ML estimates for known or invented materials (not simulated directly):

Hf4PdCuSn2 (space group Pm) | ML-r2SCAN meta-GGA | Drude plasma energy ħΩ_p: 3.1 eV
Y4RhZn12 (space group Im-3m) | ML-r2SCAN meta-GGA | Drude plasma energy ħΩ_p: 3.6 eV
YFeIn5 (space group P4/mmm) | ML-r2SCAN meta-GGA | Drude plasma energy ħΩ_p: 3.1 eV
SrCoGa2 (space group Cmcm) | ML-r2SCAN meta-GGA | Drude plasma energy ħΩ_p: 3.1 eV
AgGaSnO2 (space group Pca2_1) | ML-r²SCAN+rVV10 | Drude plasma energy ħΩ_p: 3.7 eV
BaAl12 (space group I4/mmm) | ML-r2SCAN meta-GGA | Drude plasma energy ħΩ_p: 6.8 eV
SnCo6Ag5 (space group Cmmm) | ML-r2SCAN meta-GGA | Drude plasma energy ħΩ_p: 4.9 eV
La2Pt4As3Ni (space group P-4m2) | ML-r2SCAN meta-GGA | Drude plasma energy ħΩ_p: 3.2 eV